Machine-learning estimates for possibly hypothetical materials.

Compound & Space group & System & Functional & Remark & Result \\
\hline
PrGdPd2P2 & P63/mmc & (10-14) surface & ML-r2SCAN & - & surface formation energy 1.16 J m⁻² \\
In3C2 & Pmma & - & ML-PBEsol & - & modulus of rigidity (G) 34.6 GPa \\
PdNiMg4Si2 & R-3m, no. 166 & - & ML-r2SCAN & - & plasma energy ħω_p 5.24 eV \\
ThBa2Li2Se5 & Imm2, no. 44 & - & ML-r2SCAN+rVV10 & - & conduction-band effective mass 0.55 m₀ \\
ZnSb3AlSiO9 & P21/c, no. 14 & - & ML-HSE06 & - & estimated energy gap 4.10 eV \\
Sn18OsBi5Ti14Sc & Amm2, no. 38 & - & ML-PBEsol & - & modulus of rigidity (G) 54 GPa \\
amorphous Al0.9Tm0.1O1.5/4H-SiC stack & - & - & ML-r2SCAN with hybrid band edges & a learned potential made the glass; this method failed a lab check; 4f levels left out & conduction-band offset ΔE_c (barrier for electrons) 0.94 eV \\
KLaC2O6 & C2/c, no. 15 & - & ML-r2SCAN & without LO-TO splitting & ω_max(Γ) 1538 cm-1 \\